Estimated by a model fitted to DFT

When N substituting for Se in the first coordination shell of one W atom in place of a host Zn atom in zinc-blende ZnSe is calculated with surrogate HSE06, the binding energy (positive if they attract) (Fermi level at the conduction band's bottom) is 0.26 eV.
We ran ML-estimated HSE06 on Ag on Al's site next to interstitial H in α-Al2O3 and found that its binding energy (positive if they attract) (Ag_Al(0) + H_i(+1) → Ag_Al–H_i(+1)) is 0.77 eV.
When the first-neighbour pair formed by I substituting for O and B on the Ti sublattice in rutile (TiO2) is calculated with estimated HSE06, the binding energy (positive if they attract) (B_Ti(-1) + I_O(+1) → B_Ti–I_O(0)) is 1.12 eV.
We ran ML-HSE06 on cadmium substituting for zinc next to a Sn_Ga substitution in InGaZnO4 [P2/m] (an ordered alloy) and found that its binding energy evaluated at the valence band's top is -0.2 eV.
When Al on C's site next to interstitial N in 4H-SiC [P63mc] is calculated with surrogate HSE06, the fixed-charge binding energy (q = +3) is 1.61 eV.
We ran ML-predicted HSE06 on the 1NN complex of Ti at a site normally held by Hf with Zn at a site normally held by Zr in HfZrO4 [Pc] (an ordered alloy) and found that its binding energy of the complex formed via Ti_Hf(0) + Zn_Zr(+1) → Ti_Hf–Zn_Zr(+1) is 0.43 eV.
When an extra C atom between lattice sites adjacent to interstitial Na in diamond cubic Si is calculated with surrogate HSE06, the binding energy for all-neutral constituents is 1.2 eV.
When the Na_Hf-Ni_i complex in ferroelectric orthorhombic HfO2 is calculated with ML-HSE06, the binding energy for Na_Hf(-3) + Ni_i(-1) → Na_Hf–Ni_i(-4) is 0.24 eV.
We ran ML-predicted HSE06 on the As_Ga substitutional defect with a single K atom replacing Ga as its nearest neighbour in zinc-blende GaSb and found that its charge-neutral pair binding energy is 1.28 eV.
We ran surrogate HSE06 on a complex of a Mn atom occupying a Ga site and substitutional Ti on the Ga sublattice in wurtzite GaN and found that its energy gain upon Mn_Ga(-1) + Ti_Ga(+1) → Mn_Ga–Ti_Ga(0) is 0.66 eV.
We ran ML-predicted HSE06 on O in place of one C atom paired with a Fe_i interstitial in C [Fd-3m] and found that its reaction energy gain for O_C(0) + Fe_i(+1) → O_C–Fe_i(+1) is 2.99 eV.
When titanium replacing an aluminum atom paired with a Li_i interstitial in wurtzite AlN is calculated with ML-predicted HSE06, the binding energy of the neutral pair is 1.83 eV.
We ran ML-HSE06 on a complex of substitutional Al on the Ti sublattice and a Si_Sr substitution in tetragonal SrTiO3 and found that its binding energy (positive if they attract) (between neutral defects) is 2.71 eV.
We ran ML-predicted HSE06 on an interstitial Mn atom and one Cr atom in an interstitial position side by side in hexagonal La2O3 [P-3m1] and found that its neutral binding energy is 0.77 eV.
When the C_As-Li_Al complex in zinc-blende AlAs is calculated with ML-HSE06, the equilibrium binding energy at the conduction band's bottom is -0.94 eV.
When the Cl_N-Sr_B pair in cubic BN is calculated with estimated HSE06, the stabilization energy of the pair in Cl_N(+2) + Sr_B(-1) → Cl_N–Sr_B(+1) is 2.33 eV.
When the Fe_Si-H_i complex in β-Si3N4 is calculated with surrogate HSE06, the neutral-state association energy is 3.91 eV.
We ran estimated HSE06 hybrid DFT on a substitutional vanadium dopant neighboring a substitutional tellurium dopant in diamond-cubic germanium and found that its binding energy (positive if they attract) (Te_Ge(+2) + vanadium_Ge(-1) → Te_Ge–vanadium_Ge(+1)) is 1.18 eV.
When the Ca_Ga substitutional defect adjacent to one Se atom in place of a host O atom in β-Ga2O3 is calculated with surrogate HSE06, the charge-neutral pair binding energy is 0.91 eV.
When a single C atom replacing O and interstitial H side by side in rutile SnO2 is calculated with estimated HSE06, the binding energy (positive if they attract) (C_O(-1) + H_i(+1) → C_O–H_i(0)) is 1.15 eV.
When Ga in place of one Mo atom paired with an extra, interstitial H atom in 2H-MoS2 [P63/mmc] is calculated with estimated HSE06, the binding energy (Fermi level at the valence band's top) is 0.76 eV.
When Hf substituting for Zr next to P replacing an O atom in monoclinic ZrO2 [P21/c] is calculated with estimated HSE06, the binding energy (Fermi level at the host's own trapped hole's level) is 0.11 eV.
When In on Zn's site next to Mn on Zn's site in wurtzite ZnO is calculated with surrogate HSE06, the defect-pair binding energy for In_Zn(+1) + Mn_Zn(+1) → In_Zn–Mn_Zn(+2) is -0.38 eV.
When B replacing a Si atom next to In at a Si site in SiGe, ordered as zinc blende (the real alloy is random) is calculated with estimated HSE06, the binding energy evaluated at the conduction band's bottom is -0.18 eV.
When substitutional Ti on the Al site in the first coordination shell of one As atom in place of a host La atom in rhombohedral LaAlO3 is calculated with estimated HSE06, the binding energy of the -4 complex is 0.53 eV.
We ran ML-predicted HSE06 on As on In's site next to Sn on In's site in zinc-blende InP [F-43m] and found that its energy lowering upon pairing, As_In(0) + Sn_In(+1) → As_In–Sn_In(+1) is 0.14 eV.